Rough figures, taken from calculations and perturbed at random

approximate HSE06 predicts that the F_O-V_Hf complex in monoclinic HfO2 (space group P21/c) (remark: v_Hf(-4) may not be converged) has a binding energy (positive if they attract) (F_O(+1) + v_Hf(-4) → F_O–v_Hf(-3)) of 1.67 eV.